We used a machine-learned model to estimate what the named method would give for every value below; these are not calculations or measurements. Some random noise has been added.

For the defect formed when a vacant lattice site captures the Cl_i defect in germanium, the neutral binding energy (referenced to the two isolated neutral defects, positive if pairing is favoured) expected from ML-estimated HSE06 is 2.3 eV.
The table lists the ML-estimated HSE06 binding energy (energy released when two neutral defects form a neutral pair) for a complex of the Na_i defect and Cl occupying one Si site at nearest-neighbour separation in silicon as 1.7 eV.
The short answer is that the ML-estimated HSE06 binding energy of the added interstitial for a vacant site bordered by two Zn in substitutional positions in germanium after capturing the Ta interstitial (remark: all defects neutral) is 2.4 eV.
The ML-estimated HSE06 data give the total association energy (energy released when the vacancy and all dopants come together, all species neutral) for a single Be3AsV defect in Si (Fd-3m) as about 6.3 eV.
ML-estimated HSE06 puts the neutral complex binding energy for S at an interstitial site as a nearest neighbour of a single Mg atom replacing Ge in Ge (Fd-3m) at 1.4 eV.
When Ge with a single Li atom replacing Ge sitting right next to substitutional Cd on the Ge site (remark: all defects neutral) is treated with ML-estimated HSE06, the binding energy is 1.13 eV.
The predicted complex binding energy (sum of the two neutral formation energies minus that of the neutral pair) for Sr substituting for Si and vanadium on the Si sublattice side by side in SiGe (F-43m), using ML-estimated HSE06, is 1.6 eV.
With ML-estimated HSE06, the defect binding energy (pair and separate parts all uncharged, positive means bound) for a pair of adjacent defects in Si (Fd-3m) comprising an extra Mo atom between lattice sites and a substitutional Ag atom is 1.9 eV.
